At the ML-r2SCAN+rVV10 with HSE06 band edges level, CuAu(101) on LiAlO2(100) shows an electron barrier of 2.82 eV.

At the ML-HSE06 level, Ca2RhF7 (100) [P2_1/c, monoclinic] (from the bulk band edges) shows an ionization potential of 7.91 eV.

At the ML-r²SCAN level, the (01-1) surface of K2Zn(NH2)4 [P-1] (from the bulk band edges) shows an ionization potential of 3.84 eV.

According to ML-r2SCAN, with HSE06's ε∞, Zn2V3O8 [P6_3mc, hexagonal] has a static permittivity of 28.5.

According to ML-r²SCAN, the (010) surface of Ba4ScSbO8 [Cmmm] has an ionization potential of 3.49 eV.

According to ML-r²SCAN, LaS/diamond(110) has an interface energy of 4.28 J/m².

At the ML-r2SCAN+rVV10 level, melt-quenched amorphous Ge33Se31S36 (at.%) (remark: a learned potential made the glass) shows a density of 3.38 g/cm³.

According to ML-r²SCAN, Sc3AlZn5Cu [Fmmm] has a shear modulus of 55 GPa.